ML estimates for materials that may not exist (not calculations)

| Crystal | Space group | System | Functional | Remark | Result |
|---|---|---|---|---|---|
| Al2Ag3BS6 | R3c | - | ML-HSE06 hybrid DFT | - | electronic permittivity 5.13 |
| R3m IGZO(11-20) on an Ima2 dicalcium aluminate (010) substrate | - | - | ML-r2SCAN+rVV10 | this method failed a lab check | work of separation 1.87 J/m² |
| lanthanum orthoferrite (LaFeO3) | R-3c | (01-12)-oriented surface, from the bulk band edges | ML-HSE06 hybrid DFT | - | ionization energy 5.42 eV |
| Ba6BiSb2P | P21/c | (110) surface | ML-r2SCAN+rVV10 | - | surface energy 0.55 J/m2 |
| NiAuSb2 | P-3m1 | (10-10) surface | ML-r2SCAN meta-GGA | - | surface energy 0.65 J/m2 |
| Na2SmMoO4(PO4) | C2 | - | ML-r2SCAN meta-GGA | - | hole mass 10.8 m_e |
| double-layer SiY2 | - | - | ML-r2SCAN+rVV10 | this method failed a lab check | work of separation 0.369 J/m² |
| In5As3S3 | Pmm2 | - | ML-r2SCAN+rVV10 | - | bulk modulus 37.2 GPa |
| a-HfSiO4 with a Pt3Ru overlayer, with 2 O/nm² at the interface | - | - | ML-r2SCAN meta-GGA | a learned potential made the glass | unrelaxed work of separation 1.10 J/m² |
| BaScB12 | Fm-3m | - | ML-r2SCAN meta-GGA | - | plasma frequency 3.63 eV |
| ZnMnGe2O6 | C2/c | (112)-oriented surface | ML-r2SCAN+U | - | surface energy 0.89 J/m2 |
| MnBe2Al4 | Cmcm | - | ML-r2SCAN meta-GGA | - | plasma frequency 3.39 eV |
| amorphous Hf0.48Ta0.32Sc0.2O2.06 | - | - | ML-r2SCAN+rVV10 | a learned potential made the glass | formation energy -3.51 eV/atom |
| junction between In0.5625Ga0.4375As0.125P0.875 and HgCdS (Hg fraction 0.5) on a (110) GaAs substrate | - | - | ML-HSE06 with spin–orbit coupling | this method failed a lab check | hole barrier from the first layer into the second 0.43 eV |
| AlAs0.75Sb0.25/Hg0.1875Cd0.8125S on GaSb(001) | - | - | ML-HSE06 with spin–orbit coupling | this method failed a lab check | hole barrier from the first layer into the second 1.07 eV |
| Rb3IO5 | Cmcm | temperature: 300 | ML-r2SCAN meta-GGA | - | mean lattice thermal conductivity with one isotope of each element at 300 K by the Boltzmann equation in r2SCAN 0.85 W/(m K) |
| amorphous Al0.66Sr0.2Si0.14O1.47 | - | - | ML-r2SCAN meta-GGA | a learned potential made the glass | formation energy -3.16 eV/atom |
| AgCoSeH6 | Cc | - | ML-r2SCAN+U | - | mean electron effective mass 1.13 m_e |
| Cs2CeY2S6 | C2 | - | ML-DD-r2SCANH with spin-orbit coupling | - | estimated band gap 3.12 eV |
| amorphous Al48Si40Sc12 oxide | - | - | ML-r2SCAN meta-GGA | a learned potential made the glass | formation energy -3.09 eV/atom |
| RhZr2S6 | C2/m | neutral Zr vacancy, Zr-rich | ML-r2SCAN meta-GGA | - | formation energy 7.41 eV |
| CrCuPo3Te | F-43m | - | ML-PBEsol with spin–orbit coupling | - | phonon-limited resistivity at 300 K 89 μΩ cm |
| ZnPdF6 | R-3 | interstitial H (H_i) | ML-r2SCAN with HSE06 band edges | further charges may be stable | transition level above valence band (0/-1) 3.46 eV |
| magnesium(0001)/tungsten disilicide (110) (molybdenum disilicide structure) interface | - | - | ML-r2SCAN+rVV10 | this method failed a lab check | work of separation 2.14 J/m² |
| Ba2YLu2Pd4O12 | P-4m2 | - | ML-r2SCAN meta-GGA | - | estimated band gap 0.00 eV |
| Sr2YSc2TiCu3 | Cmmm | - | ML-r2SCAN meta-GGA | - | shear modulus 17.6 GPa |
| junction between germanium and SiGe (Ge fraction 0.40625) on a (001) Si0.40625Ge0.59375 substrate | - | - | ML-HSE06 with spin–orbit coupling | this method failed a lab check | electron barrier from the first layer into the second -0.36 eV |
| α-In2Se3 monolayer (tetrahedral indium down) contacted by ruthenium(0001) | - | - | ML-r2SCAN+rVV10 with HSE06 band edges | this method failed a lab check | electron barrier 0.15 eV |
| Li3LaGe2V2O12 | Pn-3 | (100)-oriented surface | ML-r2SCAN meta-GGA | - | ionization energy 6.43 eV |
| BaZnB3SbO9 | P6_3/mmc | La-for-Ba substitution (LaBa) | ML-r2SCAN with HSE06 band edges | further charges may be stable | transition level above valence band (+1/0) 4.56 eV |
| Ca6SiGeO2 | Pm | - | ML-r2SCAN meta-GGA | - | electronic permittivity 10.8 |
| amorphous Si66P18B10Al6 oxide | - | - | ML-r2SCAN with HSE06's shift | a learned potential made the glass; this method failed a lab check | estimated Tauc gap 7.77 eV |